AlAs1−xPx (x = 0.375)/Al0.125Ga0.875As0.75P0.25 grown on GaP(110) | ML-HSE06 with spin–orbit coupling (remark: this method failed a lab check) | electron barrier from the first layer into the second 0.45 eV
hexagonal PtMoPa2Zr2 (space group P6/mmm, No. 191) | ML-PBEsol | bulk modulus 149 GPa
β-AlInxGa1−xO3 (x = 0.5)/β-(AlxGa1−x)2O3 (x = 0.25) grown on β-Al0.5Ga1.5O3(−201) | an ML model of a dielectric-dependent hybrid with spin–orbit coupling (remark: this method failed a lab check) | hole barrier from the first layer into the second 0.32 eV
orthorhombic AlZnSbTe (space group Pca2_1, No. 29), (010) surface plane | ML-r2SCAN+rVV10 | ionization energy 5.12 eV
In0.125Ga0.875As0.6875Sb0.3125/CdxMg1−xS (x = 0.125) grown on GaSb(001) | ML-HSE06 with spin–orbit coupling (remark: this method failed a lab check) | hole barrier from the first layer into the second 2.24 eV
amorphous SiO2–HfO2 dielectric stack incorporating an interlayer of sodium oxide | ML-r2SCAN (remark: a learned potential made the glass; this method failed a lab check; the HfO2 is largely crystalline) | threshold shift -1.634 V
triclinic Hf3GeC8O16 (space group P-1, No. 2), (1-31) surface plane, from the bulk band edges | ML-r2SCAN+U | ionization energy 7.03 eV
PdAs2 on N-terminated diamond(110) | ML-r2SCAN with HSE06 band edges (remark: this method failed a lab check) | electron barrier 2.39 eV
trigonal AlAu2Ag6 (space group P3_121, No. 152) | ML-r2SCAN | estimated band gap 0.00 eV
orthorhombic PtSrAs2 (space group Cmcm, No. 63) | ML-r2SCAN | energy of formation -0.91 eV/atom
monoclinic ScErSm2P4 (space group P2/m, No. 10), one erbium and one scandium atom with their lattice sites swapped, charge: 0 | ML-r2SCAN | energy to exchange two nearby atoms -0.04 eV
Zr0.37P0.36Si0.27O1.781N0.266 glass | ML-r2SCAN+rVV10 (remark: a learned potential made the glass) | formation energy -2.80 eV/atom